Estimates, from a fitted model

ML-estimated volume per atom [Å^3]:
Ba$_4$Nb$_2$SeO$_{12}$, 14.80
K$_3$In$_2$N$_3$, 20.3
As$_6$NiTe$_2$, 22.2
MnNiAl$_2$, 12.86
CuAs, 16.40
Ba$_3$Zn$_5$In$_2$S$_{11}$, 23.6
monoclinic BaAl$_6$TeN$_2$Cl$_3$F$_4$ (space group C2/m, #12), 18.55
Cd3H14S3Br2O16, 11.17
NdPO, 18.01
HfCo$_2$Ge, 13.52
Mg$_6$Zr$_3$Cd$_2$Si$_6$Se$_{26}$, 24.8
Li$_3$MgC$_2$BrO$_6$, 12.43
C$_5$Y$_3$Te, 16.86
Zn$_2$In$_3$, 21.6
Rb$_2$Co$_3$S$_4$, 22.6
Ba$_2$KOsO$_6$, 15.80
Ba$_2$In$_2$Fe$_4$W$_2$O$_{17}$, 13.33
K$_4$Li$_2$Si$_6$O$_{15}$, 13.90
MnIN4O4 (space group P21/c), 17.64
H$_6$C$_8$I$_3$BrO, 16.67
NaH$_{10}$C$_9$NO$_3$, 9.65
Sr4Sb6Se13, 28.3
Zn3H14S3Br2O16, 10.62
KMgH$_2$N$_3$O$_7$, 12.32